Approximate values from a learned model for possibly hypothetical materials.

When K2BaZnSb2 in P212121 is calculated with ML-r2SCAN+rVV10, the E_form is -0.75 eV/atom.